These calculated values have been blurred a little, so none is exact

approximate HSE06 predicts that substitutional Nb on the Hf site neighboring F at an interstitial site (Nb_Hf–Fᵢ) in monoclinic HfO₂ (remark: Nb_Hf–F_i can rearrange into a lower defect; F_i can rearrange into a lower defect) has an association energy (> 0 is attractive) for Fermi energy at mid-gap of 0.13 eV.